Rough figures, taken from calculations and perturbed at random.

Checked the approximate r2SCAN shift of the band offsets (In0.5Al0.5P less In0.5Ga0.5P) for Bi_P at the In0.5Al0.5P/In0.5Ga0.5P(001) interface (1.55·10¹⁴ at./cm²) and got about 0.00 eV.
At the approximate HSE06 level, the shift of the band offsets (GaP less Si) for O as an interstitial at the interface of GaP on Si(001) (1.69×10¹⁴ per cm²) is 0.07 eV.
The approximate r2SCAN result for the shift of the band offsets (In0.5Al0.5As less In0.5Ga0.5As) of O_As at the In0.5Al0.5As/In0.5Ga0.5As(001) interface (1.44·10¹⁴ at./cm²) is about 0.0 eV.
We consider Sc in place of Al or Ga at the interface of AlN on GaN(0001) (2.85×10¹⁴ per cm²), for which the approximate HSE06 shift of the band offsets (AlN less GaN) is -0.03 eV.
Q: What is the approximate r2SCAN shift of the band offsets (GaAs less Ge) for interfacial O_i in GaAs/Ge(001) (1.55·10¹⁴ at./cm²) (remark: a nearly equal site gives another shift)? A: 0.1 eV.
Approximate r2SCAN | substitutional Se on the Ge site at the GaAs/Ge(001) interface (0.78·10¹⁴ at./cm²) | shift of the band offsets (GaAs less Ge) | 0.20 eV
The table lists the approximate HSE06 shift of the band offsets (Si0.75Ge0.25 less Si) for Sn replacing Ge or Si at the interface between Si0.75Ge0.25 and the Si(001) substrate (1.69·10¹⁴ at./cm²) (remark: the alloy is an ordered stand-in) as -0.01 eV.
The short answer is that the approximate r2SCAN shift of the band offsets (Si0.5Ge0.5 less Si) for interfacial O_i in Si0.5Ge0.5/Si(001) (1.69·10¹⁴ at./cm²) (remark: the alloy is an ordered stand-in) is about 0.06 eV.
System: H_i at the In0.5Al0.5P/In0.5Ga0.5P(001) heterointerface (1.55·10¹⁴ at./cm²); functional: approximate r2SCAN; shift of the band offsets (In0.5Al0.5P less In0.5Ga0.5P): -0.02 eV.
Within the approximate r2SCAN approximation, the shift of the band offsets (Si0.5Ge0.5 less Ge) for substitutional Sn on Ge or Si sites at the Si0.5Ge0.5/Ge(001) interface (0.78·10¹⁴ at./cm²) (remark: the alloy is an ordered stand-in) takes the value about -0.01 eV.
For the shift of the band offsets (Al0.25Ga0.75As less GaAs) of Sc_Al or Sc_Ga at the Al0.25Ga0.75As/GaAs(001) interface (1.56·10¹⁴ at./cm²), approximate r2SCAN yields about 0.0 eV.
Modelling Bi_As at the AlAs/GaAs(001) interface (0.78·10¹⁴ at./cm²) with approximate r2SCAN, one finds that the shift of the band offsets (AlAs less GaAs) is 0.00 eV.
This section concerns interfacial O_i in GaAs/Ge(110) (1.46·10¹⁴ at./cm²), whose shift of the band offsets (GaAs less Ge) in approximate r2SCAN is 0.0 eV.
Estimated shift of the band offsets (Si0.5Ge0.5 less Si) for interfacial O_i in Si0.5Ge0.5/Si(110) (1.19·10¹⁴ at./cm²) (remark: the alloy is an ordered stand-in) (approximate HSE06): 0.01 eV.
The shift of the band offsets (In0.5Ga0.5P less GaAs) for Al_Ga or Al_In at the In0.5Ga0.5P/GaAs(001) interface (1.56·10¹⁴ at./cm²), according to approximate r2SCAN, is about -0.03 eV.
Estimated shift of the band offsets (In0.5Al0.5P less In0.5Ga0.5P) for Sc substituting for Al, Ga or In at the In0.5Al0.5P/In0.5Ga0.5P(001) interface (0.78·10¹⁴ at./cm²) (approximate r2SCAN): 0.0 eV.
